Q: What does ML-RPBE give for the BaNiZr₆(100) surface (Pm-3, cubic)?
A: The DFT (RPBE) adsorption energy for H* is -0.8 eV.

Task: estimate the ML-r2SCAN meta-GGA result for the Al₇As₁₆Ga₇SnYb(001) surface (C2, monoclinic).
Answer: E_surf 0.8 J m⁻²

Q: What does ML-r²SCAN+rVV10, averaged at 300 K give for BeCuO₂ (I-42d, tetragonal)?
A: The average effective mass of holes is 3 mₑ.

Q: What does ML-r²SCAN+rVV10 give for 1L ZrNCl in contact with TiN(110)?
A: The energy per unit area to separate the interface into unrelaxed slabs is 1.2 J m⁻².